Machine-learning estimates, not calculations

At the estimated HSE06 level, the Clᵢ-H_C associate in 3C-SiC shows a binding energy ((H_C–Clᵢ)× from H_C′ + Clᵢ•, positive if bound) of 2.75 eV.
According to ML-estimated HSE06, Lu on Hf's site next to Sr on Hf's site in HfO2 (space group Pca21) has a binding energy (neutral defects, positive if bound) of 0.54 eV.
At the surrogate HSE06 level, the Pd_Si-Bi_Si associate in diamond cubic Si shows a binding energy ((Bi_Si–Pd_Si)× from Bi_Si• + Pd_Si′, positive if bound) of 0.57 eV.
At the surrogate HSE06 level, the Ga_Al-As_N associate in w-AlN shows a binding energy ((As_N–Ga_Al)× from As_N× + Ga_Al×, positive if bound) of 0.14 eV.
According to ML-estimated HSE06, Cl on O's site next to N on O's site in MgO (space group Fm-3m) (remark: shallow levels aren't counted) has a (4+/2+) defect level above the top of the valence band of 0.09 eV.
At the estimated HSE06 level, the Si_Sb-F_Sb associate in GaSb-I shows a binding energy ((F_Sb–Si_Sb)• from F_Sb•• + Si_Sb′, positive if bound) of 0.4 eV.
At the ML-predicted HSE06 level, the V_O-Ca_Si associate in Si₂N₂O (space group Cmc2₁, No. 36) (remark: shallow levels aren't counted) shows a (-/2-) defect level above the top of the valence band of 3.64 eV.
At the ML-predicted HSE06 level, the V_In-Zr_In associate in ZB InP shows a binding energy ((Zr_In–V_In)× from Zr_In• + V_In′, positive if bound) of 0.51 eV.
According to ML-estimated r2SCAN, W migration by the interstitial mechanism in AlAs (space group F-43m) (zinc-blende, charge +2) has a migration barrier of 1.57 eV.
According to ML-estimated HSE06, the Beᵢ-Beᵢ associate in alpha-GaN has a binding energy ((Beᵢ–Beᵢ)•••• from Beᵢ•• + Beᵢ••, positive if bound) of -1.53 eV.
At the ML-predicted HSE06 level, interstitial Ge (Geᵢ) diffusion in ZnSe (space group F-43m, No. 216) (zinc-blende, charge state 0) shows a migration barrier of 0.68 eV.
According to ML-r2SCAN, interstitial Ni (Niᵢ) diffusion in ZrO₂ (space group P2₁/c, No. 14) (monoclinic, charge state +3) has a migration barrier of 3.15 eV.